Surrogate-model predictions for known or invented materials (not simulated directly).

With ML-DFT-HSE06, we obtain for the tetragonal BiLaO2Te(100) surface [I4mm, #107] (from the bulk band edges) a VBM depth below vacuum of 4.42 eV.
With ML-DFT-r2SCAN, we obtain for tetragonal MnCuRbS2 [I-4m2, #119] a CBM effective mass of 0.89 m0.
Calculations on the trigonal Zn6Tl3CsS8(01-11) surface [P-3m1, #164] with ML-r2SCAN+rVV10 yield a surface energy γ of 0.43 J/m^2.
With ML-r2SCAN+rVV10 with HSE06 band edges, we obtain for an In antisite on the Ba site in hexagonal In2BaSe4 [P6_3/m, #176] (at the chemical potential limit most favorable to the defect) (remark: further charges may be stable) a defect formation energy at mid-gap of 1.06 eV.
With ML-DFT-r2SCAN, we obtain for amorphous Ba66Bi34 oxide (remark: a learned potential made the glass) a DC dielectric constant of 16.1.
With ML-DFT-r2SCAN, we obtain for the orthorhombic Sc2La2Sr2O7S(041) surface [Cmmm, #65] a surface energy γ of 1.00 J/m^2.
Calculations on orthorhombic SrRa4As3 [Pmn2_1, #31] with ML-DFT-r2SCAN yield a bulk modulus of 23.4 GPa.
With ML-r2SCAN with HSE06 band edges, we obtain for a native Sr interstitial in trigonal SrAs2O6 [P-31m, #162] (at the chemical potential limit most favorable to the defect) (remark: further charges may be stable) a defect formation energy at mid-gap of 3.47 eV.